ML-r2SCAN+rVV10 gives Li2TcBr6 (space group R-3) an energy of formation of -1.12 eV per atom. ML-HSE06 gives NdLa2Te2Se4O18 (space group P21/c) an energy of formation of -1.66 eV per atom.